# Surrogate-model predictions for known or invented materials (not first-principles results)

Task: estimate the ML model of the study of a defect (r²SCAN, against HSE06's band edges) result for a Sn atom occupying a N lattice site in ZnMg₈N₆ (P6₃/mcm) (remark: further charges may be stable).
Answer: E_f(defect) at EF = (EV + EC)/2 for the most favorable chemical potentials 5.46 eV

Q: What does ML-r²SCAN+rVV10 with HSE06 band edges give for tetragonal zirconia-structured HfO₂ (001) with a Co (0001) overlayer?
A: The n-SBH is 1.94 eV.

Task: estimate the ML-r²SCAN+D3 result for glassy AsSbSe (atomic ratio As:Sb:Se = 20:10:70) (remark: a learned potential made the glass).
Answer: energy of formation -0.02 eV atom⁻¹

Task: estimate the ML-DFT (PBEsol) result for Ti3C2H (P63/mmc).
Answer: predicted band-gap energy 0.00 eV

Task: estimate the ML-r²SCAN+rVV10 result for Ba2Pd3P2 (P-3).
Answer: plasma frequency ωp 2.81 eV

Task: estimate the ML-DFT (r2SCAN) result for non-crystalline Ni–Y–P (52 at.% Ni, 25 at.% Y and 23 at.% P) (remark: a learned potential made the glass).
Answer: ρ 6.45 g/cc

Task: estimate the ML-DFT (r2SCAN) result for glassy HfTiAlOx (Hf:Ti:Al = 47:46:7) (remark: a learned potential made the glass).
Answer: total dielectric constant (electronic + ionic) 22.3

Task: estimate the ML-r²SCAN+rVV10 result for glassy Mg-Si-O-N (cation ratio Mg:Si = 82:18, N/(N+O) = 0.18) (remark: a learned potential made the glass).
Answer: ρ 2.89 g/cc